Machine-learning estimates, not calculations

According to ML-r2SCAN+rVV10, Pm-3m NiAl(110) on I4/mmm Th2N2Te(102) (remark: this method failed a lab check: work of separation) has an interfacial work of separation of 0.95 J/m².
At the ML-r2SCAN+rVV10 level, the baddeleyite-type ZrO2(111)–V(110) interface (remark: this method failed a lab check: a work of adhesion's change between two substrates) shows an interfacial work of separation of 2.5 J/m².